Properties predicted by machine learning for materials that may not exist (not calculations):

| compound | method | Schottky barrier to the conduction band [eV] |
|---|---|---|
| In(101) on YTaO4(−111) (M′-fergusonite structure) | ML-r2SCAN+rVV10 with HSE06 band edges | 1.4 |